compound  space group  case  method  remark  result
Ga(010)/Si-terminated Mo5Si3(110) (W5Si3 type) interface  -  -  ML-r²SCAN+rVV10  this method failed a lab check  interface separation energy 2.26 J/m2
TbIrGa3  Pm-3m  (310) surface  ML-r²SCAN  -  E_surf 1.42 J/m2
rhombohedral GaMg2SbO6  No. 146  -  ML-r²SCAN and r²SCAN+rVV10  -  high-frequency dielectric constant 3.61
tetragonal intermetallic Pd5Cu2Bi  No. 139  -  ML-r²SCAN  -  modulus of rigidity (G) 43.8 GPa